Ca4In2O7 has an ML-estimated formation enthalpy per atom that is -2.73 eV/at..